Surrogate-model predictions

compound & method & remark & work of separation [J/m2] \\
\hline
Pm-3m PrB6(111) on R-3c Zr3O(0001) & ML-estimated r²SCAN+rVV10 & - & 3.75 \\
P6/mmm NbB2(0001) on I4/mcm Mo5Si3(101) & ML-estimated r²SCAN+rVV10 & - & 4.88 \\
tetragonal TaO$_2$(100) on an orthorhombic Cr$_3$C(010) substrate & ML-estimated r²SCAN+rVV10 & - & 3.03 \\
tetragonal V$_3$B$_2$(110) on a cubic NbN(100) substrate & ML-estimated r²SCAN+rVV10 & - & 3.94 \\
orthorhombic ZrSi(001) on a cubic YMg(110) substrate & ML-estimated r²SCAN+rVV10 & - & 2.1 \\
Fdd2 PdF4(110) on R-3 ScCl3(0001) & ML-estimated r²SCAN+rVV10 & - & 0.27 \\
cubic Pd(100) on a cubic ZnSe(111)A substrate & ML-estimated r²SCAN+rVV10 & this method failed a lab check: work of separation & 1.51 \\
hexagonal Ti$_2$InN(0001) on a cubic ZnSe(111)B substrate & ML-estimated r²SCAN+rVV10 & this method failed a lab check: work of separation & 3.1 \\
tetragonal Nb$_5$Se$_4$(100) on a tetragonal Nb$_5$Si$_3$(100) substrate & ML-estimated r²SCAN+rVV10 & - & 1.98 \\
Pnma ZrPtGe(001) on Ccce AuSn4(010) & ML-estimated r²SCAN+rVV10 & - & 2.16 \\
Fm-3m KH(100) on P-4m2 HgCdTe2(001) [zincblende (100)] & ML-estimated r²SCAN+rVV10 & - & 0.45 \\
hexagonal Ti$_3$Al(10-10) on a tetragonal Mo$_2$B(101) substrate & ML-estimated r²SCAN+rVV10 & - & 4.93 \\